Surrogate-model predictions

HfO2, Co atom at an interstitial site with charge +1, monoclinic; ML-r2SCAN; long-range migration barrier: 3.08 eV